Predictions of a model fitted to DFT for known or invented materials (not simulated directly):

Compound & Space group & Functional & Resistivity–mean free path product (ρλ) [×10⁻¹⁶ Ω m²] \\
\hline
tetragonal CaGaAlPt$_{2}$ & No. 119 & ML-DFT (r2SCAN) & 12.0 \\
trigonal Y$_{3}$B$_{3}$AsRh$_{11}$ & No. 164 & ML-DFT (r2SCAN) & 17.2 \\